Calculated results with some random noise added

| crystal | case | theory | pair binding energy for a Fermi level at mid-gap [eV] |
|---|---|---|---|
| m-HfO2 | copper atom at an interstitial site beside a lanthanum atom occupying a hafnium site | approximate HSE06 | 0.62 |